the Sr2ZnN2(001) [I4/mmm]/CoGe(110) [C2/m] interface was studied in ML-r2SCAN+rVV10 (remark: this method failed a lab check), where its work of separation equals 1.57 J/m^2.

Y2Zn9Ga4Co4 [C2/m] was studied in ML-r2SCAN meta-GGA, where its enthalpy of formation equals -0.24 eV/atom.

Within ML-r2SCAN+rVV10 with HSE06 band edges, the TiTe2–1L-MoSi2N4 interface (remark: this method failed a lab check) is found to have an electron Schottky barrier of 1.36 eV.

Zn(i) diffusion in Ni2IrZn4 [I4/mmm] (path: the easiest) was studied in ML-r2SCAN on a learned potential's paths, where its activation barrier for hopping equals 0.59 eV.

Within ML-r2SCAN+rVV10, the (11-20) surface plane of NbMoMn3P5 [P63mc] is found to have a work function Φ of 4.55 eV.

Within ML-r2SCAN+rVV10, the Nb4AlC3(0001) [P63/mmc]/GeO2(100) [P42/mnm] interface, fit 2 (remark: this method failed a lab check) is found to have a work of separation of 3.58 J/m^2.

The (001) surface of ScMg2Zr2 [I4/mmm] was studied in ML-DFT-LDA, where its specific surface energy equals 0.94 J/m^2.

an InxGa1−xAs (x = 0.9375)/AlAs heterostructure, pseudomorphic on InAs(001) was studied in ML-HSE06 + SOC (remark: this method failed a lab check), where its valence band offset E_v(In0.9375Ga0.0625As) − E_v(AlAs) equals 0.20 eV.

the Cu(100) [Fm-3m]/Ti5Si3(10-10) [P63/mcm] interface was studied in ML-r2SCAN+rVV10 (remark: this method failed a lab check), where its work of separation equals 3.81 J/m^2.

a-SiO2/(Ce,V)O_x/a-HfO2 (Ce:V = 50:50 in the interlayer) was studied in ML-r2SCAN meta-GGA (remark: a learned potential made the glass; this method failed a lab check; the HfO2 is largely crystalline), where its threshold voltage shift equals -0.439 V.

Within ML-r2SCAN+rVV10 with HSE06 band edges, a NaBr(100) [Fm-3m]/CuScO2(11-20) [P63/mmc] stack is found to have a valence band offset E_v(NaBr) − E_v(CuScO2) of -1.63 eV.

Within ML-r2SCAN meta-GGA, MgPt6Bi [P4/mmm] is found to have a resistivity ρ at 300 K of 37.0 μΩ·cm.

a CaF2(110) [Fm-3m]/BiNbO4(010) [Pnna] stack was studied in ML-r2SCAN+rVV10 with HSE06 band edges, where its valence band offset E_v(CaF2) − E_v(BiNbO4) equals -2.89 eV.

CsTlH2S2 [C2] was studied in ML-r2SCAN meta-GGA (remark: without LO-TO splitting), where its highest-frequency Γ mode without LO–TO splitting equals 2507 cm^-1.

Within ML-r2SCAN+rVV10, Fm-3m Cu(111) on I41/amd YSi2(001) (remark: this method failed a lab check) is found to have a work of separation of 2.69 J/m^2.

Ba4Al2Ga2Pt3Rh9 [P4/mmm] was studied in ML-r2SCAN meta-GGA, where its enthalpy of formation equals -0.57 eV/atom.

a Cu(111) coating on HfSiO4(101) (zircon type) was studied in ML-r2SCAN+rVV10 with HSE06 band edges, where its electron Schottky barrier equals 3.84 eV.

a LaOBr(001) [P4/nmm]/BaS(100) [Fm-3m] stack was studied in ML-r2SCAN+rVV10 with HSE06 band edges, where its valence band offset E_v(LaOBr) − E_v(BaS) equals -2.60 eV.

the MgI2(0001) [P-3m1]/GdNbO4(010) [C2/c] interface was studied in ML-r2SCAN+rVV10 (remark: this method failed a lab check), where its work of separation equals 0.27 J/m^2.

Within ML-BEEF-vdW, on RPBE's structures, the (021) surface of Ti4BiSb [Cmmm] is found to have a BEEF-vdW hydrogen adsorption energy E_ads of -0.96 eV.

a RbLuS2(0001) [R-3m]/La2SiO5(10-1) [P21/c] stack was studied in ML-r2SCAN+rVV10 with HSE06 band edges, where its valence band offset E_v(RbLuS2) − E_v(La2SiO5) equals 3.34 eV.

Within ML-r2SCAN meta-GGA, amorphous Al65Ta29As6 oxide (remark: a learned potential made the glass) is found to have a formation energy of -2.99 eV/atom.

melt-quenched amorphous As0.11S0.89 was studied in ML-r2SCAN+D3 (remark: a learned potential made the glass), where its estimated electronic band gap ignoring tail states equals 2.38 eV.

Within ML-r2SCAN+rVV10, the PdBi2–1L-BiOBr interface is found to have a work of separation without relaxation of 0.28 J/m^2.